Surrogate-model predictions

* monoclinic Pt₅Se₄(001) deposited on orthorhombic ZrGeTe₄(010): ML-estimated r2SCAN+rVV10 (remark: this method failed a lab check: work of separation) separation work 0.41 J m-2
* trigonal SiTe₂(0001) deposited on SiO₂(100) (P4₁2₁2): ML-estimated r2SCAN+rVV10 (remark: this method failed a lab check: work of separation) separation work 0.96 J m-2
* hexagonal Be(0001) deposited on rhombohedral RbYS₂(11-20): ML-estimated r2SCAN+rVV10 (remark: this method failed a lab check: work of separation) separation work 0.73 J m-2
* orthorhombic BaPd(010) deposited on tetragonal MnGa(001): ML-estimated r2SCAN+rVV10 separation work 1.55 J m-2